{"formula": "tetragonal La18CuAg2PtAu2", "sg": "P4/mmm", "xc": "ML-r2SCAN meta-GGA", "R(650 nm) [%]": 70.7}
{"formula": "orthorhombic LaNiIn", "sg": "Pnma", "xc": "ML-r2SCAN meta-GGA", "R(650 nm) [%]": 54.2}
{"formula": "Mg2Sc2ZnCu7B4", "sg": "P4/mmm", "xc": "ML-r2SCAN meta-GGA", "R(650 nm) [%]": 58.6}
{"formula": "orthorhombic Y2Pt2Sn", "sg": "Immm", "xc": "ML-r2SCAN meta-GGA", "R(650 nm) [%]": 55.3}
{"formula": "trigonal La3P2S", "sg": "P-3m1", "xc": "ML-r2SCAN+rVV10", "R(650 nm) [%]": 22.2}
{"formula": "orthorhombic ordered La2Zn0.5Cd0.5CoRh", "sg": "Immm", "xc": "ML-r2SCAN meta-GGA", "R(650 nm) [%]": 55.5}
{"formula": "Sr3La3Al8Sn4Ir2Pt4", "sg": "P21/c", "xc": "ML-r2SCAN meta-GGA", "R(650 nm) [%]": 48.7}
{"formula": "orthorhombic AgAu3Ti", "sg": "Cmcm", "xc": "ML-r2SCAN meta-GGA", "R(650 nm) [%]": 54.6}
{"formula": "orthorhombic Mg8CoAu2", "sg": "Immm", "xc": "ML-r2SCAN meta-GGA", "R(650 nm) [%]": 62.3}
{"formula": "V5GeSi2", "sg": "Pbam", "xc": "ML-r2SCAN meta-GGA", "R(650 nm) [%]": 55.8}
{"formula": "tetragonal MgBi6O", "sg": "P4/mmm", "xc": "ML-r2SCAN meta-GGA", "R(650 nm) [%]": 69.1}
{"formula": "tetragonal Sr4CaZn", "sg": "P4/mmm", "xc": "ML-r2SCAN meta-GGA", "R(650 nm) [%]": 72.0}
{"formula": "tetragonal La4Hf4MgGa4Rh7", "sg": "P-4m2", "xc": "ML-r2SCAN meta-GGA", "R(650 nm) [%]": 48.4}
{"formula": "orthorhombic Hf3In", "sg": "Immm", "xc": "ML-r2SCAN meta-GGA", "R(650 nm) [%]": 54.6}
{"formula": "cubic Hf2ErV", "sg": "Fm-3m", "xc": "ML-r2SCAN meta-GGA", "R(650 nm) [%]": 50.6}
{"formula": "tetragonal GeNi2In", "sg": "I4/mmm", "xc": "ML-r2SCAN meta-GGA", "R(650 nm) [%]": 56.2}
{"formula": "monoclinic Ca3Hf7ScN8", "sg": "C2/m", "xc": "ML-r2SCAN meta-GGA", "R(650 nm) [%]": 48.4}
{"formula": "orthorhombic BaPt2In", "sg": "Pmmn", "xc": "ML-r2SCAN+rVV10", "R(650 nm) [%]": 58.0}
{"formula": "PrCoZn", "sg": "P4/nmm", "xc": "ML-r2SCAN meta-GGA", "R(650 nm) [%]": 58.3}
{"formula": "monoclinic YYbPdSi2", "sg": "C2/m", "xc": "ML-r2SCAN meta-GGA", "R(650 nm) [%]": 46.9}
{"formula": "Sc6Pd5Zn", "sg": "Immm", "xc": "ML-r2SCAN meta-GGA", "R(650 nm) [%]": 58.5}
{"formula": "Pd7SiSb2As2", "sg": "I4/mmm", "xc": "ML-r2SCAN meta-GGA", "R(650 nm) [%]": 69.7}
{"formula": "orthorhombic MnAl", "sg": "Pnma", "xc": "ML-r2SCAN meta-GGA", "R(650 nm) [%]": 54.0}
{"formula": "Ba7SrAu3F3", "sg": "P3m1", "xc": "ML-r2SCAN meta-GGA", "R(650 nm) [%]": 58.4}